Estimated by a model fitted to DFT

palmierite-type Ba3V2O8(01-12) with a tetragonal CuMnAs(001) overlayer by surrogate r²SCAN+rVV10 (remark: this method failed a lab check: work of separation) => work of separation 0.84 J/m²
hexagonal Ti2AlC(0001) with an orthorhombic Pd7Se4(110) overlayer by surrogate r²SCAN+rVV10 => work of separation 4.24 J/m²
orthorhombic Ge2ON2(010) with a monoclinic ScNbO4(010) overlayer by surrogate r²SCAN+rVV10 => work of separation 2.08 J/m²
hexagonal Ti2InN(0001) with a cubic CoSi(100) overlayer by surrogate r²SCAN+rVV10 => work of separation 4.62 J/m²
Sr(001) on SrHfO3(001) (orthorhombic perovskite structure) by surrogate r²SCAN+rVV10 (remark: this method failed a lab check: a work of adhesion's change between two substrates) => work of separation 0.98 J/m²
R-3m Bi(0001) on Pm-3m Fe4N(100) by surrogate r²SCAN+rVV10 => work of separation 1.81 J/m²
cubic ZrRh3(110) with a tetragonal Pt3Ge(101) overlayer by surrogate r²SCAN+rVV10 => work of separation 4.17 J/m²
tetragonal Sn(101) with an orthorhombic HfTe5(010) overlayer by surrogate r²SCAN+rVV10 => work of separation 0.35 J/m²
monoclinic Ga2Se3(010) with a cubic ScPd3(110) overlayer by surrogate r²SCAN+rVV10 (remark: this method failed a lab check: work of separation) => work of separation 2.05 J/m²
Na(110) bonded to TiSi-terminated Ti5Si3(0001) by surrogate r²SCAN+rVV10 (remark: this method has passed no lab check, and failed one on pairs that react) => work of separation 1.21 J/m²
cubic CaO(100) with a tetragonal CdSiAs2(110) overlayer by surrogate r²SCAN+rVV10 => work of separation 0.41 J/m²
P-6m2 WC(10-10) on R3m InSe(0001) by surrogate r²SCAN+rVV10 (remark: this method failed a lab check: work of separation) => work of separation 0.31 J/m²
hcp Er(0001) with a trigonal Ta2C(0001) overlayer by surrogate r²SCAN+rVV10 => work of separation 3.62 J/m²
orthorhombic W2C(101) with a cubic CoGa(111) overlayer by surrogate r²SCAN+rVV10 => work of separation 5 J/m²
Zr(0001) on HfSi2(111) (C49 structure) by surrogate r²SCAN+rVV10 (remark: this method has passed no lab check, and failed one on pairs that react) => work of separation 3.77 J/m²
monoclinic PaOBr3(10-1) with a cubic Pd3Sn(100) overlayer by surrogate r²SCAN+rVV10 (remark: this method failed a lab check: work of separation) => work of separation 0.66 J/m²
cubic BaF2(111) with a L12 Ni3Si(111) overlayer by surrogate r²SCAN+rVV10 (remark: this method failed a lab check: work of separation) => work of separation 0.63 J/m²
cubic KZnF3(100) with a cubic BaS(100) overlayer by surrogate r²SCAN+rVV10 => work of separation 0.76 J/m²
hexagonal NbB2(10-11) with a cubic TaN(100) overlayer by surrogate r²SCAN+rVV10 => work of separation 3.15 J/m²
cubic PbS(100) with a cubic HfO2(111) overlayer by surrogate r²SCAN+rVV10 => work of separation 0.53 J/m²
Ni(111) bonded to B-terminated MoB2(0001) by surrogate r²SCAN+rVV10 (remark: this method has passed no lab check, and failed one on pairs that react) => work of separation 4.54 J/m²
Pnma TiSi(001) on Fm-3m Rb2TeCl6(111) by surrogate r²SCAN+rVV10 (remark: this method failed a lab check: work of separation) => work of separation 0.93 J/m²
hexagonal AlN(11-20) with a cubic ZrRh3(110) overlayer by surrogate r²SCAN+rVV10 (remark: this method failed a lab check: work of separation) => work of separation 2.49 J/m²
Bi(0001) on CaF2(110) (fluorite structure) by surrogate r²SCAN+rVV10 (remark: this method failed a lab check: a work of adhesion's change between two substrates) => work of separation 0.24 J/m²